{"compound": "film of Cu3Au(111) on TeO2(101)", "method": "ML-r2SCAN+rVV10", "remark": "this method failed a lab check", "min(W_sep, 2γ_metal) [J m⁻²]": 0.69}
{"compound": "La(111) on NaTaO3(120) (orthorhombic perovskite structure)", "method": "ML-r2SCAN+rVV10", "remark": "this method failed a lab check", "min(W_sep, 2γ_metal) [J m⁻²]": 1.44}
{"compound": "film of Au(111) on LiGaO2(100)", "method": "ML-r2SCAN+rVV10", "remark": "this method failed a lab check", "min(W_sep, 2γ_metal) [J m⁻²]": 1.29}
{"compound": "film of Pd(001) on ThO2(110)", "method": "ML-r2SCAN+rVV10", "remark": "this method failed a lab check", "min(W_sep, 2γ_metal) [J m⁻²]": 1.46}
{"compound": "film of Ni(001) on V-terminated SrVO3(001)", "method": "ML-r2SCAN+rVV10", "remark": "this method failed a lab check", "min(W_sep, 2γ_metal) [J m⁻²]": 2.25}
{"compound": "film of Fe(110) on PtCoO2(11−20)", "method": "ML-r2SCAN+rVV10", "remark": "this method failed a lab check", "min(W_sep, 2γ_metal) [J m⁻²]": 3.54}
{"compound": "film of CuZn(110) on Y2Si2O7(110)", "method": "ML-r2SCAN+rVV10", "remark": "this method failed a lab check", "min(W_sep, 2γ_metal) [J m⁻²]": 0.77}
{"compound": "film of In(101) on IrO2(100)", "method": "ML-r2SCAN+rVV10", "remark": "this method failed a lab check", "min(W_sep, 2γ_metal) [J m⁻²]": 1.08}
{"compound": "RuAl(110) on ZrSiO4(100) (zircon structure)", "method": "ML-r2SCAN+rVV10", "remark": "this method failed a lab check", "min(W_sep, 2γ_metal) [J m⁻²]": 1.06}
{"compound": "film of Mo(110) on WO3(010)", "method": "ML-r2SCAN+rVV10", "remark": "this method failed a lab check", "min(W_sep, 2γ_metal) [J m⁻²]": 1.71}
{"compound": "film of Cu3Au(111) on polar orthorhombic hafnia-type HfO2(100)", "method": "ML-r2SCAN+rVV10", "remark": "this method failed a lab check", "min(W_sep, 2γ_metal) [J m⁻²]": 0.87}
{"compound": "film of Tl(0001) on GaN(11−20)", "method": "ML-r2SCAN+rVV10", "remark": "this method failed a lab check", "min(W_sep, 2γ_metal) [J m⁻²]": 0.84}
{"compound": "film of TiN(001) on BaO(001)", "method": "ML-r2SCAN+rVV10", "remark": "this method failed a lab check", "min(W_sep, 2γ_metal) [J m⁻²]": 0.79}
{"compound": "Rh(001) on Re-ended ReB2(0001) (rhenium diboride structure)", "method": "ML-r2SCAN+rVV10", "remark": "this method failed a lab check", "min(W_sep, 2γ_metal) [J m⁻²]": 5.8}
{"compound": "film of Sb(0001) on TiC(110)", "method": "ML-r2SCAN+rVV10", "remark": "this method failed a lab check", "min(W_sep, 2γ_metal) [J m⁻²]": 0.60}
{"compound": "film of K(110) on NbB(010)", "method": "ML-r2SCAN+rVV10", "remark": "this method failed a lab check", "min(W_sep, 2γ_metal) [J m⁻²]": 0.256}
{"compound": "NiAl(110) on TiO2(101) (anatase structure)", "method": "ML-r2SCAN+rVV10", "remark": "this method failed a lab check", "min(W_sep, 2γ_metal) [J m⁻²]": 0.87}
{"compound": "Au(001) on CaWO4(112) (scheelite structure)", "method": "ML-r2SCAN+rVV10", "remark": "this method failed a lab check", "min(W_sep, 2γ_metal) [J m⁻²]": 0.53}
{"compound": "film of Cu3Au(111) on Al-terminated LiAlO2(101)", "method": "ML-r2SCAN+rVV10", "remark": "this method failed a lab check", "min(W_sep, 2γ_metal) [J m⁻²]": 1.16}
{"compound": "Mg(0001) on MgWO4(010) (wolframite structure)", "method": "ML-r2SCAN+rVV10", "remark": "this method failed a lab check", "min(W_sep, 2γ_metal) [J m⁻²]": 0.66}
{"compound": "NiAl(110) on MgCO3(10−14) (calcite structure)", "method": "ML-r2SCAN+rVV10", "remark": "this method failed a lab check", "min(W_sep, 2γ_metal) [J m⁻²]": 0.420}
{"compound": "film of Pt(001) on BaO(110)", "method": "ML-r2SCAN+rVV10", "remark": "this method failed a lab check", "min(W_sep, 2γ_metal) [J m⁻²]": 1.75}
{"compound": "film of Cu(111) on La-terminated La2SiO5(010)", "method": "ML-r2SCAN+rVV10", "remark": "this method failed a lab check", "min(W_sep, 2γ_metal) [J m⁻²]": 0.89}
{"compound": "film of Ru(0001) on LiGaO2(010)", "method": "ML-r2SCAN+rVV10", "remark": "this method failed a lab check", "min(W_sep, 2γ_metal) [J m⁻²]": 1.70}